Machine-learning estimates, not calculations

With estimated HSE06, we obtain for a single Cr interstitial next to Ge on the Si sublattice in 4H-SiC a complex binding energy, Ge_Si(0) + Cr_i(0) → Ge_Si–Cr_i(0) of -0.01 eV. Calculations on an extra Fe atom between lattice sites and the P_Al substitutional defect side by side in theta-Al2O3 (space group C2/m) with estimated HSE06 yield a binding energy (attraction positive) for P_Al(+2) + Fe_i(+1) → P_Al–Fe_i(+3) of -0.97 eV.